α-Tb2S3, C dopant on a S site, growth conditions most conducive to defect formation; ML-r2SCAN with HSE06 band edges (remark: further charges may be stable); formation energy with Fermi level in mid gap: 2.48 eV
CsNbO(P2O7) (P21/c, no. 14), missing P atom, growth conditions most conducive to defect formation; ML-r2SCAN with HSE06 band edges (remark: further charges may be stable); formation energy with Fermi level in mid gap: 6.06 eV